1. TiCr4FeCoIrO12 in P-1, #2: ML-r2SCAN+U electron effective mass m* 10.3 m₀
2. KScSnO4 in Pmc21, #26: ML-r2SCAN+rVV10 electron effective mass m* 0.49 m₀
3. Ba4CoNbO8 in Cmmm, #65: ML-r2SCAN+U electron effective mass m* 4.5 m₀
4. zinc pyrovanadate in P21/c, #14: ML-r2SCAN electron effective mass m* 5.9 m₀
5. Rb3Ir2RhSe3O3 in P-3m1: ML-r2SCAN electron effective mass m* 0.74 m₀
6. Cs4GeAs5S13 in Ibam, #72: ML-r2SCAN+rVV10 electron effective mass m* 3.5 m₀
7. Li4Ni7(PO4)6 in Cm, #8: ML-r2SCAN+U electron effective mass m* 26.7 m₀
8. CdAlSbS in Cc, #9: ML-r2SCAN+rVV10 electron effective mass m* 0.152 m₀
9. Cs3MgCl5 in I4/mcm, #140: ML-r2SCAN+rVV10 electron effective mass m* 0.42 m₀
10. Ge2TeS4 in I4/m: ML-r2SCAN+rVV10 electron effective mass m* 0.59 m₀
11. CaSb2F12 in P-1: ML-r2SCAN+rVV10 electron effective mass m* 0.88 m₀
12. KLi4SbO5 in C2/m: ML-r2SCAN electron effective mass m* 0.54 m₀
13. cesium molybdenyl iodate in Pna21, #33: ML-r2SCAN electron effective mass m* 3.3 m₀
14. Cu6TaVSe8 in F-43m, #216: ML-r2SCAN electron effective mass m* 2.50 m₀
15. SrHfZrTl2O8 in P-4, #81: ML-r2SCAN electron effective mass m* 0.39 m₀
16. PdHfS2 in P21/m: ML-r2SCAN electron effective mass m* 0.60 m₀
17. Ag2HgPaCl6 in P1, #1: ML-r2SCAN+rVV10 electron effective mass m* 12.0 m₀
18. CoSn2TaO8 in Cmmm, #65: ML-r2SCAN+U electron effective mass m* 2.73 m₀
19. C2H8CdN4O8Re2S2 in P-1: ML-r2SCAN+rVV10 electron effective mass m* 13.2 m₀
20. Si4Ge2Mo3O21 in R3, #146: ML-r2SCAN+rVV10 electron effective mass m* 9.3 m₀
21. Li5CrBr8 in Cmmm, #65: ML-r2SCAN+U+rVV10 electron effective mass m* 6.0 m₀
22. Hg3Te2I2 in C2: ML-r2SCAN+rVV10 electron effective mass m* 0.28 m₀
23. ordered In0.5Ga1.5O3 in Cm, #8: ML-HSE06 with spin-orbit coupling where it matters, over all directions electron effective mass m* 0.269 m₀
24. Rb6HgF8 in Fm-3m, #225: ML-r2SCAN+rVV10 electron effective mass m* 0.76 m₀
25. Ca3O2Br2 in C2/m, #12: ML-r2SCAN+rVV10 electron effective mass m* 0.50 m₀
26. RbNaMg3O4 in Cm: ML-r2SCAN electron effective mass m* 0.40 m₀
27. Ac2Sc2TiO8 in P-421m, #113: ML-r2SCAN electron effective mass m* 2.45 m₀
28. LiCa7H12I3 in Cc, #9: ML-r2SCAN electron effective mass m* 1.69 m₀
29. YTiF6 in Immm, #71: ML-r2SCAN+U electron effective mass m* 4.0 m₀
30. BaNi3V2O8(OH)2 in R-3m, #166: ML-r2SCAN+U electron effective mass m* 10.1 m₀
31. CuPdBr4 in P21/c, #14: ML-r2SCAN+rVV10 electron effective mass m* 3.3 m₀
32. ZnCa2Ge2O7 in I4/mmm, #139: ML-r2SCAN electron effective mass m* 0.33 m₀